Output of a DFT surrogate for materials that may not exist

[ML-r2SCAN+U] Fe3Ca2O8 in No. 2 (remark: without LO-TO splitting): highest-frequency Γ mode without LO–TO splitting = 679 cm^-1
[ML-DFT-HSE06] Ga8SiO14 in Pmc21 (remark: without LO-TO splitting): highest-frequency Γ mode without LO–TO splitting = 1007 cm^-1